Output of a DFT surrogate for real and hypothetical materials (not simulated directly)

According to ML-HSE, Mo2F7 (space group C2/c) has a high-frequency dielectric constant of 2.70.
At the ML-HSE level, Ca3CoN3 (space group Cmcm) shows a high-frequency dielectric constant of 6.40.
At the ML-HSE level, Na3RhH4 (space group I-42m) shows a high-frequency dielectric constant of 4.48.
According to ML-r²SCAN, In4GeAs2S (space group I-4) has an optical dielectric constant calculated with r2SCAN of 13.0.
At the ML-HSE level, FrLaTe2 (space group P6_3/mmc) shows a high-frequency dielectric constant of 5.59.
According to ML-r²SCAN, SrMgAs2Pb2O7 (space group P2/c) has a high-frequency dielectric constant of 4.26.
At the ML-r2SCAN and r2SCAN+rVV10 level, BaSrYTlO5 (space group P1) shows a high-frequency dielectric constant of 4.41.
According to ML-r²SCAN, LaSi3N5 (space group P212121) has an optical dielectric constant calculated with r2SCAN of 4.99.
According to ML-HSE, LiNdGeO4 (space group Pnma) has a high-frequency dielectric constant of 3.16.
According to ML-HSE06, on the structure from r2SCAN, In17RuMo2SbO36 (space group P1) has an ion-clamped dielectric constant from the HSE06 hybrid functional of 4.58.
According to ML-r²SCAN, LiPTeO6 (space group P-31c) has an optical dielectric constant calculated with r2SCAN of 3.32.
According to ML-r2SCAN and r2SCAN+rVV10, ZnMo8P4F4·4H2O (space group P-1) has a high-frequency dielectric constant of 7.95.
At the ML-HSE level, InMnO4 (space group P4/nbm) shows a high-frequency dielectric constant of 5.44.
At the ML-HSE level, Sr14TiZn7Ru7O37 (space group R3) shows a high-frequency dielectric constant of 5.61.
At the ML-r²SCAN level, Ga2O2(PtN2) (space group P-3m1) shows a high-frequency dielectric constant of 6.42.
According to ML-HSE, Rb2Eu2Br3F3 (space group Pnma) has a high-frequency dielectric constant of 2.71.